Surrogate-model predictions

crystal & theory & remark & ideal work of separation [J/m²] \\
\hline
CoSi(110) (FeSi type)/Cu3Au(111) interface & ML-estimated r2SCAN+rVV10 & this method has passed no lab check, and failed one on pairs that react & 2.72 \\
P63/mmc C(0001) on Pa-3 ZnSe2(110) & ML-estimated r2SCAN+rVV10 & this method failed a lab check: work of separation & 0.25 \\
Pt2Si(100) on a Ta(100) substrate & ML-estimated r2SCAN+rVV10 & - & 4.52 \\
La(001) on VN(110) (rock salt structure) & ML-estimated r2SCAN+rVV10 & this method has passed no lab check, and failed one on pairs that react & 3.04 \\
NiSb2(110) on a ZrB2(11-20) substrate & ML-estimated r2SCAN+rVV10 & - & 3.08 \\
PbS(111) on a BeO(11-20) substrate & ML-estimated r2SCAN+rVV10 & - & 0.32 \\
CuTe(001) on a CuGaS2(110) substrate & ML-estimated r2SCAN+rVV10 & this method failed a lab check: work of separation & 0.23 \\
PtTe2(0001) on an In(101) substrate & ML-estimated r2SCAN+rVV10 & - & 0.62 \\
GaAs(110) on a Cu3NbSe4(110) substrate & ML-estimated r2SCAN+rVV10 & - & 0.8 \\
Pm-3m HoRh(111) on P63/mmc Cd(10-11) & ML-estimated r2SCAN+rVV10 & - & 2.58 \\
P-6m2 WN(0001) on Pm-3m Ni3Si(110) & ML-estimated r2SCAN+rVV10 & - & 6.16 \\
Cr(100) on a Cs(111) substrate & ML-estimated r2SCAN+rVV10 & - & 0.49 \\